Surrogate-model predictions for known or invented materials:

[ML-r²SCAN+rVV10] Sc7RhSe7SF8 (I41md): universal anisotropy index = 1.14
[ML-r2SCAN] V3SbO9 (Cc): universal anisotropy index = 1.85
[ML-r2SCAN] Y4RuZn3 (Pmmm): universal anisotropy index = 0.253
[ML-r2SCAN] Ti5In4GaPdRh (Pmmm): universal anisotropy index = 0.52
[ML-r2SCAN] LiLaLu4Ga2Ge6 (Pnma): universal anisotropy index = 0.206
[ML-r2SCAN] SrNiPdZn (R3m): universal anisotropy index = 1.61
[ML-r2SCAN] SrCu4P (Pnma): universal anisotropy index = 0.50
[ML-r²SCAN+U] HgV2(As2O7)2 (P-1): universal anisotropy index = 1.56
[ML-r2SCAN] Fe5Sb2 (Ibam): universal anisotropy index = 1.82
[ML-r2SCAN] Ca3Al2N4 (C2/m): universal anisotropy index = 0.60
[ML-r2SCAN] CuBiAs (Pmn21): universal anisotropy index = 1.44
[ML-r2SCAN] YInO3 (C2/c): universal anisotropy index = 0.56
[ML-r²SCAN+rVV10] Ta3NbO8 (R-3m): universal anisotropy index = 3.6
[ML-r2SCAN] Sc2Pt2Al (P4/mbm): universal anisotropy index = 0.59
[ML-r²SCAN+U] SrGd2In2O6 (P-31m): universal anisotropy index = 1.20
[ML-r2SCAN] Ca2CuGa6 (P-3m1): universal anisotropy index = 0.44